Learned estimates of DFT results (not simulated directly)

P-62m Pd2Si(10-10) on P2/c Lu2WO6(001) by ML-r²SCAN+rVV10 (remark: this method failed a lab check) -> ideal work of separation 1.7 J m-2
cubic Ca3LaPt4 in No. 229 by ML-DFT-r2SCAN -> elastic shear modulus 28 GPa
triclinic C6H12Li2O8S2 in No. 2 by ML-r²SCAN+rVV10 -> electron effective mass m* 4 m_e
PtF4 (010) on top of KErS2 (0001), coincidence cell 2 by ML-r²SCAN+rVV10 with HSE06 band edges (remark: 4f levels left out) -> VBM of PtF4 relative to KErS2 -1.9 eV
tetragonal AgScS2 in No. 122 by ML-r²SCANh (remark: without LO-TO splitting) -> highest phonon wavenumber at q = 0 (without LO–TO splitting) 368 1/cm
1L-MoSe2/TaN (110) by ML-r²SCAN+rVV10 with HSE06 band edges (remark: this method failed a lab check) -> n-SBH 0.6 eV
film of ZrN (100) on hexagonal YSi2 (10-11) by ML-r²SCAN+rVV10 (remark: this method failed a lab check) -> ideal work of separation 1.6 J m-2
amorphous As13Se87 by ML-DFT-HSE06 (remark: a learned potential made the glass) -> predicted band gap (tail states excluded) 2.2 eV
amorphous Ti78Se12Si10 oxide by ML-r²SCAN with HSE06's shift (remark: a learned potential made the glass; this method failed a lab check) -> predicted Tauc band gap 4.0 eV
hexagonal Na3Sr3SbAs2 in No. 189 by an ML model of an optimally tuned hybrid with spin-orbit coupling -> predicted electronic band gap 1.8 eV
Zr3Ga2 on a 4H-SiC (0001) substrate by ML-DFT-r2SCAN -> specific interfacial energy 1.4 J m-2
amorphous Hf0.57Si0.23B0.2O1.9 by ML-r²SCAN+rVV10 (remark: a learned potential made the glass) -> Young's modulus of elasticity 102 GPa